Machine-learning estimates, not calculations

{"compound": "monoclinic HfO2", "space_group": "P21/c", "system": "nearest-neighbor pair of substitutional molybdenum on the hafnium sublattice and fluorine replacing an oxygen atom", "method": "ML-predicted HSE06", "remark": "shallow levels aren't counted", "0/-2 level relative to the VBM [eV]": 5.22}